Surrogate-model predictions for materials that may not exist (not calculations)

C4H6O2N2 [Pc], H_N + N_H antisite pair, charge: 0
functional: ML-r2SCAN
energy to exchange two nearby atoms: 1.28 eV

ScHfPd4 [C2/m]
functional: ML-HSE06
predicted band gap: 0.00 eV

magnesium (0001) on top of rhombohedral molybdenum disulfide (0001)
functional: ML-r2SCAN+rVV10 with HSE06 band edges
remark: this method failed a lab check
electron barrier: 0.47 eV

SrSc4Co2P7 [P6_3/mcm], neutral P vacancy defect, phosphorus chemical potential at its upper limit
functional: ML-r2SCAN
formation energy: 1.55 eV

BaIr3Sn6(010) [Cmcm]
functional: an ML model of the study of adsorption in HSE06+D4 (starting from r2SCAN's structures)
adsorption energy of CO by HSE06+D4: -1.43 eV

SrCdAsI [R-3m]
functional: ML-r2SCAN+rVV10
formation energy: -1.20 eV per atom

Be2V3Co4Te4Se8 [C2/m]
functional: ML-r2SCAN
predicted band gap: 0.00 eV

lanthanum fluoride selenide (0001) on top of SrCaGe (001)
functional: ML-r2SCAN+rVV10
remark: this method failed a lab check
work of separation: 1.19 J/m²

LiGaSeS [I2_12_12_1]
functional: ML-r2SCAN
static dielectric constant: 7.8

Cr5S16 [P1]
functional: ML-r2SCAN+rVV10
predicted band gap: 0.62 eV

Cu2CoAlS4 [P-1]
functional: ML-r2SCANh
remark: without LO-TO splitting
highest zone-center phonon: 436 cm⁻¹

CrCo2ReSiB4 [I-4]
functional: ML-r2SCAN, quasi-harmonic to first order
mean linear thermal expansion at 300 K by r2SCAN: 6.5 10⁻⁶/K

Cu4MgAu5 [Immm]
functional: ML-r2SCAN
predicted band gap: 0.00 eV

Y2Be2MnBi2O10(001) [P2_1/c]
functional: ML-r2SCAN+U
ionization energy: 5.13 eV

Mn4Ga2S6O25 [P-3], (10-10) surface, from the bulk band edges
functional: ML-r2SCAN+U
ionization energy: 8.23 eV

SrZrxTi1−xO3 (x = 0.5)/bismuth indate heterostructure, coherently strained to (001)-oriented SrZr0.5Hf0.5O3
functional: an ML model of a dielectric-dependent hybrid + SOC
remark: this method failed a lab check
hole barrier from the first layer into the second: -0.86 eV

Ba4Al [P2/m]
functional: ML-r2SCAN+rVV10
plasma frequency: 1.34 eV

interface between indium (101) and calcium carbonate (10−14)
functional: ML-r2SCAN+rVV10
remark: this method failed a lab check
work of separation: 0.37 J/m²

Pt (platinum) [Fm-3m], isolated Pd solute atom
functional: ML-r2SCAN
heat of solution from its element: -0.21 eV

AgMg(110) on Al2O3(0001) (corundum structure)
functional: ML-r2SCAN+rVV10 with HSE06 band edges
electron barrier: 3.60 eV

a-Si15Te69S16
functional: ML-r2SCAN+rVV10
remark: a learned potential made the glass
Young's modulus: 17.1 GPa

amorphous 39.9Nb2O5-60.1HfO2 (mol%)
functional: ML-r2SCAN with HSE06's shift
remark: a learned potential made the glass; this method failed a lab check
predicted Tauc gap: 4.28 eV

Cd2Sc2GeO7 [P2_1]
functional: ML-r2SCAN
shear modulus: 51 GPa

Sc3PdN [Pm-3m]
functional: ML-TASK
predicted band gap: 0.00 eV

crystalline NbW on an a-ZrO2 substrate
functional: ML-r2SCAN
remark: a learned potential made the glass; this method failed a lab check
effective work function: 3.79 eV

Hf3Ca on amorphous Al2O3
functional: ML-r2SCAN
remark: a learned potential made the glass; this method failed a lab check
effective work function: 3.28 eV

Rb2GdO2 [P-3m1]
functional: ML-r2SCAN
phonon-limited resistivity at 300 K: 11.9 μΩ cm

yttrium antimonide (100) on top of niobium monoxide (100)
functional: ML-r2SCAN+rVV10
remark: this method failed a lab check
work of separation: 2.14 J/m²

Sc4Mg3Ag2(20-1) [C2/m]
functional: ML-r2SCAN
work function: 3.43 eV

Sr5OS4 [C2/m]
functional: ML-r2SCAN and r2SCAN+rVV10
electronic permittivity: 4.18

LaYTi10In6Ag2 [Pmmm]
functional: ML-r2SCAN
predicted band gap: 0.00 eV

Fm-3m TiC(100) on P4/nmm LaSF(001)
functional: ML-r2SCAN+rVV10
remark: this method failed a lab check
work of separation: 0.76 J/m²